Q: What does ML-r²SCAN+rVV10 give for amorphous Sb₀.₁₈Se₀.₃₉S₀.₄₃ (remark: a learned potential made the glass)?
A: The density is 3.83 g/cm³.

Task: estimate the ML-HSE06+SOC result for the GaSb₀.₅₆₂₅As₀.₄₃₇₅/AlSb₀.₆₂₅As₀.₃₇₅ heterojunction (substrate: In₀.₈₁Al₀.₁₉As(001)) (remark: this method failed a lab check).
Answer: electron barrier from the first layer into the second 0.53 eV

Q: What does ML-r²SCAN+rVV10 give for monolayer SnS2 on TaC(100)?
A: The unrelaxed work of separation is 1.32 J/m².

Q: What does ML-r²SCAN give for SrTi₄O₉ in Pmmn?
A: The bulk modulus is 124 GPa.

Q: What does ML-r²SCAN give for a dilute Pt solute in rhodium metal in P6₃/mmc?
A: The heat of solution from its element is -0.08 eV.

Q: What does ML-r²SCAN give for a (10-13)-oriented surface of Ti₂AlN in P6₃/mmc?
A: The surface energy is 2.13 J/m2.

Task: estimate the ML-r²SCAN and r²SCAN+rVV10 result for Cs₆HF₅ in P2₁/m.
Answer: electronic permittivity 2.37

Task: estimate the ML-r²SCAN+rVV10 result for amorphous Si64Na36 oxynitride with 55% N (remark: a learned potential made the glass).
Answer: formation energy -1.80 eV/atom

Task: estimate the ML-r²SCAN result for HfNbZn₅CuIr₂ in I4/mmm.
Answer: plasma energy in r2SCAN 3.51 eV

Q: What does ML-r²SCAN give for a-SiO₂/(Sr,Pr)Ox/a-HfO₂ (Sr:Pr = 50:50 in the interlayer) (remark: a learned potential made the glass; this method failed a lab check; the HfO2 is largely crystalline)?
A: The threshold shift is -0.937 V.

Task: estimate the ML-HSE06 result for ScZn₂Cr₃Te₆S₂ in C2/m.
Answer: electronic permittivity 10.4

Task: estimate the ML-r²SCAN result for SrLi₂PtSe₂S₂ in C2.
Answer: shear modulus 21.3 GPa

Q: What does ML-r²SCAN+rVV10 give for BiSeBr in Pnma (remark: without LO-TO splitting)?
A: The highest zone-center phonon frequency is 193 cm-1.

Task: estimate the ML-r²SCAN+D3 result for amorphous Sb₀.₃₁Se₀.₆₉ (remark: a learned potential made the glass).
Answer: formation energy -0.10 eV/atom

Q: What does ML-HSE06 give for a (0001)-oriented surface of ScY₃C₃ in P6₃/mmc (from the bulk band edges)?
A: The ionization energy is 2.42 eV.

Q: What does ML-r²SCAN with HSE06 band edges give for ScRh3 on AlSb(001) (remark: this method failed a lab check)?
A: The electron barrier is 0.92 eV.

Task: estimate the ML-r²SCAN with HSE06 band edges result for the point defect Sc_{Mg} in ordered Mg₀.₁₂₅Cd₀.₈₇₅O in P3m1 (in the growth that favours it most) (remark: further charges may be stable).
Answer: formation energy with Fermi level in mid gap -1.40 eV

Q: What does an ML model of a learned potential give for amorphous Se42Ge8Ga5Te45?
A: The density is 4.97 g/cm³.

Q: What does ML-r²SCAN+rVV10 with HSE06 band edges give for ML MoSi₂N₄ supported on PdTe₂ (remark: this method failed a lab check)?
A: The electron barrier is 1.09 eV.

Task: estimate the ML-r²SCAN result for Mg15Co16Ni17 in F-43m.
Answer: bulk modulus 123 GPa

Task: estimate the ML-r²SCAN+rVV10 result for amorphous La55Ca45 oxide (remark: a learned potential made the glass).
Answer: Young's modulus 70 GPa

Q: What does ML-r²SCAN give for HfZr₂ScC₂N₂ in P-3?
A: The shear modulus is 181 GPa.

Q: What does ML-HSE06 give for a (010)-oriented surface of Sr₄ScTaO₈ in Cmmm (from the bulk band edges)?
A: The ionization energy is 4.70 eV.

Task: estimate the ML-r²SCAN+rVV10 result for ZnBeSnO3 in Cc.
Answer: formation energy -1.97 eV/atom

Task: estimate the ML-r²SCAN+rVV10 result for Cd(0001) bonded to BaO-terminated BaZrO₃(001) (cubic perovskite structure) (remark: this method failed a lab check).
Answer: work of separation 0.60 J/m²

Task: estimate the ML-r²SCAN on a learned potential's paths result for interstitial La diffusion in La₃Nd₅Ti₆I₄O₂₂ in Cc (ion charge: 3, path: the easiest).
Answer: migration barrier 1.71 eV

Task: estimate the ML-r²SCAN result for MgP₂ in P2₁/c.
Answer: static dielectric constant 8.5

Task: estimate the ML-r²SCAN+rVV10 result for amorphous Al66Ta34 oxynitride with 32% N (remark: a learned potential made the glass).
Answer: density 5.72 g/cm³

Task: estimate the ML-r²SCAN result for Ag₂Mg(CO₃)₂ in C2.
Answer: hole mass 3.7 m_e

Q: What does ML-r²SCAN+rVV10 with HSE06 band edges give for monolayer MoSi2N4 on As(0001) (remark: this method failed a lab check)?
A: The electron barrier is 0.87 eV.

Task: estimate the ML-r²SCAN+rVV10 result for Cd(0001) bonded to Ta₂Si(101) (CuAl2 structure) (remark: this method failed a lab check).
Answer: work of separation 2.22 J/m²

Q: What does ML-r²SCAN give for the point defect V_{N}× in Sr₃Ga₂N₄ in Cc (N-rich)?
A: The formation energy is 2.37 eV.